Estimates, from a fitted model

In the case of P4/nmm IOYb, the room-temperature ML-estimated formation enthalpy is -2.9 eV/at..
Datasheet — Na2Bi7O8F7
ML-estimated band gap ........ 3.59 electron volts
Caption: CdCuInS$_{3}$ unit cell. ML-estimated forbidden gap: 1.9 electronvolts.
Note that the room-temperature ML-estimated energy gap of Rb$_{1.95}$Na$_{0.05}$Se is 2.5 electronvolts.